Estimated by a model fitted to DFT

| Crystal | Space group | Case | Theory | Remark | Result |
|---|---|---|---|---|---|
| ZnSe | F-43m | Be migration by the interstitial mechanism, zinc-blende, charge +2 | ML-r2SCAN | - | migration energy 0.65 eV |
| 4H-carborundum | - | complex of a substitutional vanadium impurity at the C site and a substitutional Zn impurity at the Si site | ML-estimated hybrid DFT (HSE06) | shallow levels aren't counted | (2−/−) defect level above the top of the valence band 3.06 eV |
| cubic BAs | F-43m | complex of Si at a site normally held by As and O at an interstitial site at nearest-neighbour separation | ML-predicted HSE06 | - | binding energy (positive if they attract) (between neutral defects) 0.4 eV |
| θ-Al2O3 | C2/m | complex of Ca in place of one Al atom and Si on the Al site | surrogate HSE06 | - | binding energy (positive if they attract) (Ca_Al(-1) + Si_Al(-1) → Ca_Al–Si_Al(-2)) 0.01 eV |
| monoclinic ZrO2 | - | Ta_int [+1] | ML-predicted r2SCAN | - | migration energy 2.7 eV |
| C | Fd-3m | As_C-N_i complex | surrogate HSE06 | shallow levels aren't counted | +1/0 level, VBM-referenced 1.79 eV |
| bixbyite Y2O3 | - | N occupying one O site and one La atom in place of a host Y atom side by side | ML-estimated HSE06 | - | energy lowering upon pairing, La_Y(0) + N_O(0) → La_Y–N_O(0) 0.11 eV |
| monoclinic HfO2 | P21/c | Br substituting for O next to a Hf interstitial | ML-HSE06 | - | association energy for Br_O(+1) + Hf_i(-1) → Br_O–Hf_i(0) 0.79 eV |
| wurtzite GaN | - | Re interstitial with charge +3 | surrogate r2SCAN | - | diffusion barrier 1.42 eV |
| CuAu-I ordered InGaAs2 | - | Sr substituting for In next to a vacancy on the In sublattice, an ordered alloy | ML-estimated HSE06 | - | binding energy evaluated at mid-gap 0.33 eV |
| InGaZnO4 | P2/m | nearest-neighbour configuration of the V_Zn defect and a single Cd atom replacing Ga, an ordered alloy | estimated HSE06 | shallow levels aren't counted | transition level above valence band (+1/0) 0.87 eV |
| HfSiO4 | I41/amd | Fe on interstitial sites with charge +1, zircon-type | ML-estimated HSE06 | - | migration barrier 0.47 eV |